Estimates from a network trained on simulations for materials that may not exist.

- Dy$_{7}$As$_{3}$Se$_{6}$ [P-31m], Dy–Se exchange defect, charge: 0: ML-r2SCAN energy to exchange two nearby atoms 7.14 eV
- ZrCoBe [Pnma], Zr–Be exchange defect, charge: 0: ML-r2SCAN energy to exchange two nearby atoms 1.99 eV
- La$_{6}$Pd$_{13}$Zn$_{4}$ [Im-3m], Pd–Zn exchange defect, charge: 0: ML-r2SCAN energy to exchange two nearby atoms 0.91 eV
- Zr$_{6}$Pa$_{3}$In$_{3}$N$_{2}$ [P-3m1], In–N exchange defect, charge: 0: ML-r2SCAN energy to exchange two nearby atoms 3.53 eV